Surrogate-model predictions for materials that may not exist.

Cu2RhAs (space group P4/mmm) | ML-r²SCAN | bulk modulus K 167 GPa